Note: every value here is a machine-learned estimate of the named method's result; none was calculated or measured. Some random noise has been added.

ML-predicted HSE06 puts the pair binding energy (energy of the isolated neutral defects minus that of the neutral pair) for a single vanadium interstitial adjacent to H substituting for Ge in SiGe, ordered as zinc blende (the real alloy is random) at about 2.9 eV.
The ML-predicted HSE06 result for the binding energy of a vacancy left by a missing Ge atom and one O atom in place of a host Ge atom side by side in SiGe, ordered as zinc blende (the real alloy is random) (remark: all defects neutral) is 1.9 eV.
For the neutral binding energy (referenced to the two isolated neutral defects, positive if pairing is favoured) of a single Pt interstitial adjacent to Au occupying one Ge site in SiGe, ordered as zinc blende (the real alloy is random), ML-predicted HSE06 yields 1.35 eV.
This section concerns Ca substituting for Ge and a single Pd interstitial in adjacent positions in the Ge (Fd-3m) lattice, whose binding energy (energy released when two neutral defects form a neutral pair) in ML-predicted HSE06 is about 1.9 eV.
The ML-predicted HSE06 pairwise binding energy for SiGe with one Se atom in place of a host Ge atom sitting right next to the W-on-Ge substitution (remark: all defects neutral) is 1.49 eV.
For the pair stabilization energy (energy saved by combining two neutral defects into a neutral complex) of B on the Si sublattice paired with a single W interstitial at nearest-neighbour distance in SiGe, ordered as zinc blende (the real alloy is random), ML-predicted HSE06 yields 1.09 eV.
For a vacancy with three Mg and one As on neighbouring lattice sites in Ge, ML-predicted HSE06 gives the total neutral-cluster binding energy as 4.5 eV.
With the ML-predicted HSE06 functional, the defect-pair binding energy (all species neutral, positive for attraction) for the first-neighbour pair formed by Cr at a site normally held by Ge and a substitutional C atom in Ge (Fd-3m) works out to 1.0 eV.
Applied to the Ni_i defect and the Fe-on-Ge substitution in adjacent positions in the Ge (Fd-3m) lattice, ML-predicted HSE06 gives the pairing energy (isolated neutral defects minus neutral pair, positive if bound) as 1.9 eV.
Method: ML-predicted HSE06; property: pair stabilization energy (energy saved by combining two neutral defects into a neutral complex); structure: one Ti atom in place of a host Si atom immediately neighbouring substitutional Mo in Si (Fd-3m); value: 1.72 eV.
We report the ML-predicted HSE06 sequential binding energy (energy with which the preformed neutral cluster holds one further neutral interstitial) for a single SV defect in germanium after capturing the Li_i defect as 2.0 eV.
Turning to a single Te atom replacing Ge directly beside Pd substituting for Ge in Ge (Fd-3m), the ML-predicted HSE06 association energy (energy released on pairing, with all species neutral) amounts to 1.9 eV.
